Estimates from a network trained on simulations for materials that may not exist:

Formula	Functional	Remark	Result
β-Al0.5In0.5GaO3/β-In0.25Ga1.75O3 on β-Al0.75Ga1.25O3(001)	an ML model of a dielectric-dependent hybrid + SOC	this method failed a lab check	conduction band discontinuity ΔE$_{c}$ (positive if higher in β-In$_{0.25}$Ga$_{1.75}$O$_{3}$) -0.09 eV
K$_{0.5}$Ag$_{0.5}$NbO$_{3}$–SrHfO$_{3}$ heterointerface, coherently strained to (001)-oriented BiScO$_{3}$	an ML model of a dielectric-dependent hybrid + SOC	this method failed a lab check	conduction band discontinuity ΔE$_{c}$ (positive if higher in SrHfO$_{3}$) 2.90 eV
BiScO3/Y0.5Bi0.5ScO3 on BiScO3(001)	an ML model of a dielectric-dependent hybrid + SOC	this method failed a lab check	conduction band discontinuity ΔE$_{c}$ (positive if higher in Y$_{0.5}$Bi$_{0.5}$ScO$_{3}$) 0.68 eV
SrZr$_{0.25}$Hf$_{0.75}$O$_{3}$–BaZr$_{0.75}$Sn$_{0.25}$O$_{3}$ heterointerface, coherently strained to (001)-oriented Ba$_{0.5}$Pb$_{0.5}$Zr$_{0.5}$Sn$_{0.5}$O$_{3}$	an ML model of a dielectric-dependent hybrid + SOC	this method failed a lab check	conduction band discontinuity ΔE$_{c}$ (positive if higher in BaZr$_{0.75}$Sn$_{0.25}$O$_{3}$) -0.53 eV
CaZr$_{0.75}$Sn$_{0.25}$O$_{3}$–PbSnO$_{3}$ heterointerface, coherently strained to (001)-oriented Ba$_{0.5}$Pb$_{0.5}$Hf$_{0.75}$Sn$_{0.25}$O$_{3}$	an ML model of a dielectric-dependent hybrid + SOC	this method failed a lab check	conduction band discontinuity ΔE$_{c}$ (positive if higher in PbSnO$_{3}$) -2.18 eV
BiScO$_{3}$–YSc$_{0.5}$Lu$_{0.5}$O$_{3}$ heterointerface, coherently strained to (001)-oriented LaAl$_{0.25}$Sc$_{0.75}$O$_{3}$	an ML model of a dielectric-dependent hybrid + SOC	this method failed a lab check	conduction band discontinuity ΔE$_{c}$ (positive if higher in YSc$_{0.5}$Lu$_{0.5}$O$_{3}$) 2.60 eV
Ba0.5Ca0.5Hf0.25Ti0.75O3/SrZrO3 on Sr0.5Pb0.5HfO3(001)	an ML model of a dielectric-dependent hybrid + SOC	this method failed a lab check	conduction band discontinuity ΔE$_{c}$ (positive if higher in SrZrO$_{3}$) 1.82 eV
β-Al$_{1.25}$In$_{0.5}$Ga$_{0.25}$O$_{3}$–β-AlIn$_{0.5}$Ga$_{0.5}$O$_{3}$ heterointerface, coherently strained to (001)-oriented β-Al$_{0.25}$Ga$_{1.75}$O$_{3}$	an ML model of a dielectric-dependent hybrid + SOC	this method failed a lab check	conduction band discontinuity ΔE$_{c}$ (positive if higher in β-AlIn$_{0.5}$Ga$_{0.5}$O$_{3}$) -0.32 eV
SrHfO$_{3}$–LaScO$_{3}$ heterointerface, coherently strained to (001)-oriented SrHf$_{0.5}$Ge$_{0.5}$O$_{3}$	an ML model of a dielectric-dependent hybrid + SOC	this method failed a lab check	conduction band discontinuity ΔE$_{c}$ (positive if higher in LaScO$_{3}$) 0.33 eV
Ca$_{0.5}$Pb$_{0.5}$Zr$_{0.5}$Hf$_{0.5}$O$_{3}$–K$_{0.5}$Na$_{0.5}$NbO$_{3}$ heterointerface, coherently strained to (001)-oriented SrTiO$_{3}$	an ML model of a dielectric-dependent hybrid + SOC	this method failed a lab check	conduction band discontinuity ΔE$_{c}$ (positive if higher in K$_{0.5}$Na$_{0.5}$NbO$_{3}$) -2.43 eV
β-AlGaO$_{3}$–β-(In$_{0.125}$Ga$_{0.875}$)$_{2}$O$_{3}$ heterointerface, coherently strained to (010)-oriented β-Al$_{0.5}$In$_{0.25}$Ga$_{1.25}$O$_{3}$	an ML model of a dielectric-dependent hybrid + SOC	this method failed a lab check	conduction band discontinuity ΔE$_{c}$ (positive if higher in β-In$_{0.25}$Ga$_{1.75}$O$_{3}$) -1.28 eV
β-(Al$_{0.25}$Ga$_{0.75}$)$_{2}$O$_{3}$–β-Al$_{0.5}$In$_{0.25}$Ga$_{1.25}$O$_{3}$ heterointerface, coherently strained to (−201)-oriented β-Al$_{0.75}$Ga$_{1.25}$O$_{3}$	an ML model of a dielectric-dependent hybrid + SOC	this method failed a lab check	conduction band discontinuity ΔE$_{c}$ (positive if higher in β-Al$_{0.5}$In$_{0.25}$Ga$_{1.25}$O$_{3}$) -0.12 eV
PbSnO3/YScO3 on SrTiO3(001)	an ML model of a dielectric-dependent hybrid + SOC	this method failed a lab check	conduction band discontinuity ΔE$_{c}$ (positive if higher in YScO$_{3}$) 3.10 eV
Ba$_{0.5}$Sr$_{0.5}$TiO$_{3}$–SrSnO$_{3}$ heterointerface, coherently strained to (001)-oriented SrTiO$_{3}$	an ML model of a dielectric-dependent hybrid + SOC	this method failed a lab check	conduction band discontinuity ΔE$_{c}$ (positive if higher in SrSnO$_{3}$) 0.36 eV
LaGaO$_{3}$–PbTi$_{0.25}$Ge$_{0.75}$O$_{3}$ heterointerface, coherently strained to (001)-oriented SrTiO$_{3}$	an ML model of a dielectric-dependent hybrid + SOC	this method failed a lab check	conduction band discontinuity ΔE$_{c}$ (positive if higher in PbTi$_{0.25}$Ge$_{0.75}$O$_{3}$) -2.03 eV
β-(Al$_{0.625}$Ga$_{0.375}$)$_{2}$O$_{3}$–β-(Al$_{0.375}$Ga$_{0.625}$)$_{2}$O$_{3}$ heterointerface, coherently strained to (−201)-oriented β-AlGaO$_{3}$	an ML model of a dielectric-dependent hybrid + SOC	this method failed a lab check	conduction band discontinuity ΔE$_{c}$ (positive if higher in β-Al$_{0.75}$Ga$_{1.25}$O$_{3}$) -0.48 eV
β-(Al$_{0.25}$Ga$_{0.75}$)$_{2}$O$_{3}$–β-Al$_{0.5}$In$_{0.25}$Ga$_{1.25}$O$_{3}$ heterointerface, coherently strained to (001)-oriented β-Al$_{1.5}$In$_{0.5}$O$_{3}$	an ML model of a dielectric-dependent hybrid + SOC	this method failed a lab check	conduction band discontinuity ΔE$_{c}$ (positive if higher in β-Al$_{0.5}$In$_{0.25}$Ga$_{1.25}$O$_{3}$) -0.19 eV
Sr$_{0.5}$Pb$_{0.5}$SnO$_{3}$–SrHf$_{0.5}$Sn$_{0.5}$O$_{3}$ heterointerface, coherently strained to (001)-oriented BaZr$_{0.5}$Ti$_{0.5}$O$_{3}$	an ML model of a dielectric-dependent hybrid + SOC	this method failed a lab check	conduction band discontinuity ΔE$_{c}$ (positive if higher in SrHf$_{0.5}$Sn$_{0.5}$O$_{3}$) 2.53 eV
PbHfO$_{3}$–KTaO$_{3}$ heterointerface, coherently strained to (001)-oriented AgNbO$_{3}$	an ML model of a dielectric-dependent hybrid + SOC	this method failed a lab check	conduction band discontinuity ΔE$_{c}$ (positive if higher in KTaO$_{3}$) -0.34 eV
β-(In$_{0.125}$Ga$_{0.875}$)$_{2}$O$_{3}$–β-Al$_{1.25}$In$_{0.5}$Ga$_{0.25}$O$_{3}$ heterointerface, coherently strained to (010)-oriented β-Al$_{0.5}$Ga$_{1.5}$O$_{3}$	an ML model of a dielectric-dependent hybrid + SOC	this method failed a lab check	conduction band discontinuity ΔE$_{c}$ (positive if higher in β-Al$_{1.25}$In$_{0.5}$Ga$_{0.25}$O$_{3}$) 0.63 eV
PbZr$_{0.75}$Sn$_{0.25}$O$_{3}$–SrHf$_{0.75}$Sn$_{0.25}$O$_{3}$ heterointerface, coherently strained to (001)-oriented SrHf$_{0.5}$Sn$_{0.5}$O$_{3}$	an ML model of a dielectric-dependent hybrid + SOC	this method failed a lab check	conduction band discontinuity ΔE$_{c}$ (positive if higher in SrHf$_{0.75}$Sn$_{0.25}$O$_{3}$) 2.05 eV
KNb$_{0.5}$Sb$_{0.5}$O$_{3}$–SrTiO$_{3}$ heterointerface, coherently strained to (001)-oriented SrTiO$_{3}$	an ML model of a dielectric-dependent hybrid + SOC	this method failed a lab check	conduction band discontinuity ΔE$_{c}$ (positive if higher in SrTiO$_{3}$) -0.72 eV
SrTiO$_{3}$–Sr$_{0.5}$Pb$_{0.5}$SnO$_{3}$ heterointerface, coherently strained to (001)-oriented KNbO$_{3}$	an ML model of a dielectric-dependent hybrid + SOC	this method failed a lab check	conduction band discontinuity ΔE$_{c}$ (positive if higher in Sr$_{0.5}$Pb$_{0.5}$SnO$_{3}$) 0.25 eV
Ca$_{0.5}$Pb$_{0.5}$ZrO$_{3}$–SrGeO$_{3}$ heterointerface, coherently strained to (001)-oriented SrTiO$_{3}$	an ML model of a dielectric-dependent hybrid + SOC	this method failed a lab check	conduction band discontinuity ΔE$_{c}$ (positive if higher in SrGeO$_{3}$) -2.97 eV
PbTiO$_{3}$–PbHf$_{0.25}$Ge$_{0.75}$O$_{3}$ heterointerface, coherently strained to (001)-oriented LaSc$_{0.75}$In$_{0.25}$O$_{3}$	an ML model of a dielectric-dependent hybrid + SOC	this method failed a lab check	conduction band discontinuity ΔE$_{c}$ (positive if higher in PbHf$_{0.25}$Ge$_{0.75}$O$_{3}$) 0.31 eV
AgNb$_{0.75}$Sb$_{0.25}$O$_{3}$–Ba$_{0.5}$Pb$_{0.5}$TiO$_{3}$ heterointerface, coherently strained to (001)-oriented SrTiO$_{3}$	an ML model of a dielectric-dependent hybrid + SOC	this method failed a lab check	conduction band discontinuity ΔE$_{c}$ (positive if higher in Ba$_{0.5}$Pb$_{0.5}$TiO$_{3}$) 0.39 eV
BaSnO$_{3}$–KTa$_{0.75}$Nb$_{0.25}$O$_{3}$ heterointerface, coherently strained to (001)-oriented PbHfO$_{3}$	an ML model of a dielectric-dependent hybrid + SOC	this method failed a lab check	conduction band discontinuity ΔE$_{c}$ (positive if higher in KTa$_{0.75}$Nb$_{0.25}$O$_{3}$) 0.50 eV
KNbO$_{3}$–Sr$_{0.5}$Pb$_{0.5}$ZrO$_{3}$ heterointerface, coherently strained to (001)-oriented LSAT	an ML model of a dielectric-dependent hybrid + SOC	this method failed a lab check	conduction band discontinuity ΔE$_{c}$ (positive if higher in Sr$_{0.5}$Pb$_{0.5}$ZrO$_{3}$) 2.11 eV
BaSnO$_{3}$–NaSbO$_{3}$ heterointerface, coherently strained to (001)-oriented KNb$_{0.5}$Sb$_{0.5}$O$_{3}$	an ML model of a dielectric-dependent hybrid + SOC	this method failed a lab check	conduction band discontinuity ΔE$_{c}$ (positive if higher in NaSbO$_{3}$) -0.85 eV
β-Al$_{1.5}$In$_{0.25}$Ga$_{0.25}$O$_{3}$–β-(Al$_{0.625}$Ga$_{0.375}$)$_{2}$O$_{3}$ heterointerface, coherently strained to (010)-oriented β-Al$_{0.75}$Ga$_{1.25}$O$_{3}$	an ML model of a dielectric-dependent hybrid + SOC	this method failed a lab check	conduction band discontinuity ΔE$_{c}$ (positive if higher in β-Al$_{1.25}$Ga$_{0.75}$O$_{3}$) 0.39 eV
β-(Al$_{0.625}$Ga$_{0.375}$)$_{2}$O$_{3}$–β-(Al$_{0.375}$Ga$_{0.625}$)$_{2}$O$_{3}$ heterointerface, coherently strained to (001)-oriented β-Al$_{1.25}$In$_{0.5}$Ga$_{0.25}$O$_{3}$	an ML model of a dielectric-dependent hybrid + SOC	this method failed a lab check	conduction band discontinuity ΔE$_{c}$ (positive if higher in β-Al$_{0.75}$Ga$_{1.25}$O$_{3}$) -0.47 eV
PbTi$_{0.25}$Ge$_{0.75}$O$_{3}$–Ba$_{0.5}$Pb$_{0.5}$Hf$_{0.25}$Ge$_{0.75}$O$_{3}$ heterointerface, coherently strained to (001)-oriented La$_{0.5}$Bi$_{0.5}$Ga$_{0.75}$Sc$_{0.25}$O$_{3}$	an ML model of a dielectric-dependent hybrid + SOC	this method failed a lab check	conduction band discontinuity ΔE$_{c}$ (positive if higher in Ba$_{0.5}$Pb$_{0.5}$Hf$_{0.25}$Ge$_{0.75}$O$_{3}$) 0.29 eV